These calculated values have been blurred a little, so none is exact

When Ti(i) in charge state +1 in silicon (unpaired electrons: 3) is calculated with approximate r2SCAN, the diffusion barrier (in all three dimensions) is 1.91 eV. We ran approximate r2SCAN on the interstitial Ru atom, q = 0 in MoS2 [P63/mmc] (bulk 2H) (remark: At the highest saddle the closed shell isn't the lowest electronic state; If the spin changes on the way, to 2 unpaired electrons, the barrier in r2SCAN could be as low as 0.87 eV; If the spin changes on the way, to 2 unpaired electrons, the barrier in HSE06 could be as low as 0.78 eV) and found that its migration energy (within the (0 0 1) plane) is 1.48 eV. We ran approximate HSE06 on F on N's site next to a vacancy of Ga in wurtzite GaN and found that its fixed-charge binding energy (q = 0) is 3.48 eV. We ran approximate HSE06 on the first-neighbour pair formed by a single C atom replacing N and a vacancy on the Al sublattice in wurtzite AlN (remark: C_N–v_Al can rearrange into a lower defect; v_Al can rearrange into a lower defect) and found that its charge-conserving binding energy for C_N(-1) + v_Al(-1) → C_N–v_Al(-2) is 0.62 eV. When a complex of gallium replacing a silicon atom and an oxygen atom at an interstitial site in 4H-SiC [P63mc] is calculated with approximate HSE06, the binding energy (positive if they attract) (between neutral defects) is 1.33 eV. We ran approximate HSE06 on a nearest-neighbor pair of a missing Cd atom and a Ga_Cd substitution in zinc-blende CdTe and found that its binding energy (positive if they attract) (Ga_Cd(+1) + v_Cd(0) → Ga_Cd–v_Cd(+1)) is 0.53 eV. We ran approximate HSE06 on one H atom in an interstitial position paired with a vacant Ga site at nearest-neighbour distance in zinc-blende GaAs (remark: v_Ga–H_i can rearrange into a lower defect; v_Ga can rearrange into a lower defect) and found that its binding energy (positive if they attract) (v_Ga(-1) + H_i(+1) → v_Ga–H_i(0)) is 1.63 eV. We ran approximate HSE06 on a nearest-neighbor pair of yttrium substituting for zirconium and gallium at a hafnium site in Hf0.5Zr0.5O2 in hafnia's polar orthorhombic form, with Hf and Zr in alternate (001) planes (remark: Ga_Hf–Y_Zr(-4) can rearrange into a lower defect; some electrons of Ga_Hf–Y_Zr(-4) may be the host's own; the host may rearrange around Ga_Hf–Y_Zr(-4); some electrons of Ga_Hf(-3) may be the host's own; the host may rearrange around Ga_Hf(-3)) and found that its energy released by the reaction Ga_Hf(-3) + Y_Zr(-1) → Ga_Hf–Y_Zr(-4) is -0.02 eV.